Predictions of a model fitted to DFT (not first-principles results):

We ran ML-DFT (r2SCAN) on SiGe(110) covered by GdB6 and found that its interface energy is 1.28 J/m². When YErHfMnO7 [C2/c] is calculated with ML-DFT (r2SCAN), the electronic permittivity is 5.32. We ran ML-DFT (r2SCAN) on AcLaScInO6 [R3] and found that its bulk modulus is 151 GPa. When the (100) face of Ba9Zn12Sn3Ge8 [C2/m] is calculated with ML-DFT (r2SCAN), the surface energy is 0.67 J/m2. We ran ML-r2SCAN+rVV10 with HSE06 band edges on monolayer WSSe (S side down) on TiTe2 (remark: this method failed a lab check) and found that its electron barrier is 0.96 eV. We ran ML-r2SCAN+rVV10 on Ba2YAlS5 [P-1] and found that its hole mass is 1.35 m_e. When P-3m1 HfS2(0001) on I4mm BaSrTi2O6(100) [perovskite (110)] is calculated with ML-r2SCAN+rVV10 with HSE06 band edges, the valence offset (film less substrate) is 0.42 eV. When amorphous 76.6HfO2-13.8ZrO2-6.4Al2O3-3.2SiO2 (mol%) is calculated with ML-r2SCAN+rVV10 (remark: a learned potential made the glass), the formation energy is -3.65 eV/atom. When SrCdCl4 [I41/a] is calculated with ML-DFT (r2SCAN), the mean lattice thermal conductivity with one isotope of each element at 300 K by the Boltzmann equation in r2SCAN is 0.82 W/(m K). When a-La0.38Nb0.29Zr0.17Al0.16O1.711N0.109 is calculated with ML-r2SCAN+rVV10 (remark: a learned potential made the glass), the Young's modulus is 95 GPa. We ran ML-r2SCAN+rVV10 on Tl2BaS2 [R-3m] (temperature: 300) and found that its mean lattice thermal conductivity with one isotope of each element at 300 K by the Boltzmann equation in r2SCAN is 1.21 W/(m K). When the (100) surface of RaSrCaO3 [Pbam] is calculated with ML-DFT (r2SCAN), the surface energy is 0.66 J/m2.